Estimates, from a fitted model

For each compound: ML-estimated fundamental band gap [eV]; ML-estimated formation enthalpy [eV atom⁻¹]
LaNaTi₄O₁₀ | 3.3 -3.30
Bi3BTe0.97S0.03O9 (P63) | 2.7 -1.54
RbSe3As | 1.7 -0.56
CsCdBr₂.₅₅Cl₀.₄₅ | 4.1 -1.60
Ga2GePbS6 | 2.5 -0.69
Ga0.1Ge0.9S | 1.7 -0.37
K1.8Cs0.2MnCl9 | 1.7 -1.27
ZnSe₀.₅₆S₁.₄₄O₅ | 5.0 -1.48
Na4Ba(SiSe3)2 | 2.9 -1.27
KZrCdO₃F | 4.5 -2.81
La₁.₀₄Bi₀.₉₆S₃ | 1.0 -1.41
Zn₁.₀₀₂Te₀.₉₇Sb₀.₀₀₇As₀.₀₂₁ (F4̄3m) | 2.1 -0.59
NdAsS₄ | 2.4 -1.06
ordered GaAs₀.₈₇₅P₀.₁₂₅ | 1.5 -0.43
Sr₂GaTa₀.₉As₀.₁O₆ | 4.4 -3.07
Ba₂SiSe₄ | 3.0 -1.70
Cu₂CdPb₀.₄Si₀.₆S₄ | 2.0 -0.57
Hf0.96Nb0.04S2 | 1.8 -1.76
GaSe0.23Te0.77 | 1.5 -0.59
Ge₃As₂ | 0.78 -0.05
Si₀.₅₂Sn₀.₄₈AsSe₃ | 1.4 -0.33
KGd₀.₈Dy₀.₂Se₂ | 3.0 -1.96
Tm(AgTe)₃ | 0.56 -0.61
Nd₃SiBr₃FeO₆ | 2.7 -2.93